Estimates for ideal, clean interfaces

We ran surrogate r2SCAN+rVV10 on hexagonal Pr(0001) deposited on monoclinic TaSb<sub>2</sub>(10-1) and found that its work of separation is 2.08 J/m².
We ran surrogate r2SCAN+rVV10 on rhombohedral NiCl<sub>2</sub>(0001) deposited on cubic Na<sub>2</sub>S(111) and found that its work of separation is 0.25 J/m².
When C2/m Ni3Sn4(100) on P4/mbm RbAlF4(100) is calculated with surrogate r2SCAN+rVV10 (remark: this method failed a lab check: work of separation), the work of separation is 0.5 J/m².
When Pm-3m ThTe(110) on P-421c Pd4Se(110) is calculated with surrogate r2SCAN+rVV10, the work of separation is 3.66 J/m².
We ran surrogate r2SCAN+rVV10 on monoclinic Pt<sub>6</sub>Si<sub>5</sub>(001) deposited on rhombohedral ScCl<sub>3</sub>(0001) (remark: this method failed a lab check: work of separation) and found that its work of separation is 0.33 J/m².
When Fm-3m Ir(100) on Fd-3m YIr2(111) is calculated with surrogate r2SCAN+rVV10, the work of separation is 4.95 J/m².
When bcc Nb(110) deposited on hexagonal Pd<sub>2</sub>Si(10-10) is calculated with surrogate r2SCAN+rVV10, the work of separation is 4.03 J/m².
When Fm-3m Co(110) on P3121 AlAsO4(10-12) is calculated with surrogate r2SCAN+rVV10 (remark: this method failed a lab check: work of separation), the work of separation is 2.11 J/m².
We ran surrogate r2SCAN+rVV10 on cubic LaB<sub>6</sub>(111) deposited on tetragonal TiAl(101) and found that its work of separation is 3.74 J/m².
We ran surrogate r2SCAN+rVV10 on hexagonal Zr<sub>3</sub>Al<sub>3</sub>C<sub>5</sub>(0001) deposited on pyrite-type CuS<sub>2</sub>(110) and found that its work of separation is 2.29 J/m².
We ran surrogate r2SCAN+rVV10 on cubic Sc<sub>3</sub>InN(100) deposited on cubic PbSe(100) (remark: this method failed a lab check: work of separation) and found that its work of separation is 2.03 J/m².
We ran surrogate r2SCAN+rVV10 on orthorhombic SrSn(010) deposited on tetragonal Sr<sub>4</sub>As<sub>2</sub>O(101) (remark: this method failed a lab check: work of separation) and found that its work of separation is 0.74 J/m².
We ran surrogate r2SCAN+rVV10 on the Ga(010)/BaO(001) (rock salt structure) interface (remark: this method failed a lab check: a work of adhesion's change between two substrates) and found that its work of separation is 0.97 J/m².
We ran surrogate r2SCAN+rVV10 on monoclinic ZrTe<sub>3</sub>(001) deposited on tetragonal Co<sub>2</sub>B(101) and found that its work of separation is 1.57 J/m².
When I4/mmm WSi2(101) on I4/mmm Hf3Te2(001) is calculated with surrogate r2SCAN+rVV10, the work of separation is 0.45 J/m².
When hcp Er(0001) deposited on orthorhombic Ba<sub>3</sub>P<sub>4</sub>(100) is calculated with surrogate r2SCAN+rVV10 (remark: this method failed a lab check: work of separation), the work of separation is 2.23 J/m².
We ran surrogate r2SCAN+rVV10 on Pnma NiSi(001) on Fd-3m C(100) (remark: this method failed a lab check: work of separation) and found that its work of separation is 3.43 J/m².
When rhombohedral ScAlCO(10-11) deposited on cubic PtP<sub>2</sub>(100) is calculated with surrogate r2SCAN+rVV10, the work of separation is 1.94 J/m².
We ran surrogate r2SCAN+rVV10 on tetragonal AgAlSe<sub>2</sub>(103) deposited on orthorhombic CaSO<sub>4</sub>(001) and found that its work of separation is 0.49 J/m².
We ran surrogate r2SCAN+rVV10 on body-centered tetragonal In(101) deposited on WC-type MoP(10-10) and found that its work of separation is 1.44 J/m².
When cubic YNiBi(110) deposited on cubic ZnSe<sub>2</sub>(110) is calculated with surrogate r2SCAN+rVV10, the work of separation is 2.22 J/m².
When Fm-3m Co(100) on Pnma TiSi(001) is calculated with surrogate r2SCAN+rVV10, the work of separation is 3.77 J/m².
When the Cr(110)/RuO<sub>2</sub>(100) (rutile structure) interface is calculated with surrogate r2SCAN+rVV10 (remark: this method has passed no lab check, and failed one on pairs that react), the work of separation is 4.41 J/m².
When tetragonal K<sub>2</sub>HgO<sub>2</sub>(110) deposited on rhombohedral InSe(0001) is calculated with surrogate r2SCAN+rVV10, the work of separation is 0.26 J/m².
When rhombohedral CaPdF<sub>6</sub>(01-12) deposited on hexagonal InGaO<sub>3</sub>(0001) is calculated with surrogate r2SCAN+rVV10, the work of separation is 0.92 J/m².
When cubic Ca(111) deposited on tetragonal AgGaSe<sub>2</sub>(101) is calculated with surrogate r2SCAN+rVV10 (remark: this method failed a lab check: work of separation), the work of separation is 1.98 J/m².
We ran surrogate r2SCAN+rVV10 on P63/mmc Pt2Si3(10-10) on P4/mmm TiAl(110) and found that its work of separation is 2.89 J/m².
We ran surrogate r2SCAN+rVV10 on the Os(0001)/BeAl<sub>2</sub>O<sub>4</sub>(101) (olivine structure) interface (remark: this method failed a lab check: a work of adhesion's change between two substrates) and found that its work of separation is 1.39 J/m².
When Cmcm YGe(001) on Fm-3m HoS(100) is calculated with surrogate r2SCAN+rVV10, the work of separation is 1.18 J/m².
When bcc Mo(100) deposited on cubic LaRh<sub>2</sub>(110) is calculated with surrogate r2SCAN+rVV10, the work of separation is 4.21 J/m².
We ran surrogate r2SCAN+rVV10 on CsCl-type YbPd(110) deposited on cubic TiIr<sub>3</sub>(110) and found that its work of separation is 3.4 J/m².
When monoclinic CuAl(001) deposited on bcc W(110) is calculated with surrogate r2SCAN+rVV10, the work of separation is 4.01 J/m².